La13Zn2 (space group P-1) by ML-r2SCAN → predicted band gap 0.00 eV
ordered CaHf0.5Ti0.5N2 (space group P3) by ML-HSE06 → predicted band gap 2.13 eV
Pr0.7Y0.3O1.5/1L WS2 by ML-r²SCAN with hybrid band edges (remark: a learned potential made the glass; this method failed a lab check; 4f levels left out) → electron barrier 3.25 eV
WSi12As6 (space group I2_12_12_1) by ML-r2SCAN → formation energy 0.10 eV/atom
Mn2Rh6C (space group Fm-3m) by ML-r2SCAN → shear modulus 106 GPa
Ba2CdSe3 (space group Pnma) by ML-r²SCAN+rVV10, quasi-harmonic to first order → mean linear thermal expansion at 300 K by r2SCAN 15.1 10⁻⁶/K
BaRh2Ge4S6 (space group Pbca) by ML-r2SCAN → predicted band gap 1.62 eV
Sc7Bi3O10Cl10 (space group Pm) by ML-r2SCAN → electronic permittivity by r2SCAN 3.95
ThPt2 (space group I4/mmm) by ML-r2SCAN → plasma frequency 4.84 eV
Zr2Sc7Ta3N8 (space group C2/m) by ML-r2SCAN → predicted band gap 0.00 eV
Al7ZnIn8SiP17 (space group P21) by ML-HSE06 with spin-orbit coupling where it matters, over all directions → electron effective mass 0.38 m_e
Cs2CdSe2 (space group Pbam) by ML-HSE06 → predicted band gap 2.65 eV